At the ML-r²SCAN level, rhombohedral Au6CdCs (#148) shows a bulk-to-shear modulus ratio of 3.44. At the ML-r²SCAN level, monoclinic FGe3K3O9Sn (#12) shows a T_Debye of 356 K. At the ML-r2SCAN+rVV10 level, hexagonal BaPRb (#194) shows a T_Debye of 194 K. At the ML-r2SCAN with spin–orbit coupling level, trigonal O6Sc2Te (#150) shows a r²SCAN bandgap including SOC of 3.81 eV. According to ML-r2SCAN+rVV10, rhombohedral Bi8Cu9Ge3S24 (#160) has a predicted band gap including spin-orbit coupling of 0.00 eV. At the ML-r2SCAN with spin–orbit coupling level, triclinic BrFIPu (#2) shows a magnitude of the valence-band spin splitting of 0.00 meV. According to ML-r²SCAN, LaVPO (P4/nmm) has a compressional wave velocity of 5.11 km/s. At the ML-r²SCAN level, triclinic B4MgO11Sc2Sr (#2) shows a first-order pressure coefficient of the electronic gap of 31 meV/GPa. At the ML-r2SCAN+rVV10 level, Ba8Ga2Co3Rh4Au6 (P3m1) shows a slope of ln(magnetic moment) vs. ln(volume) of 0.38. According to ML-r²SCAN, BaLaAu2Zn2 (P-3m1) has a spectral reflectance R(λ) at 450 nm of 50.5 %. At the ML-r2SCAN+rVV10 shifted to the HSE06 gap level, monoclinic Ba7Se11SiSn (#12) shows a refractive index n (λ = 589 nm) of 2.61. According to ML-r2SCAN+rVV10, CaY2Si4Ag2Te12 (R-3m) has an average sound velocity of 1.69 km/s.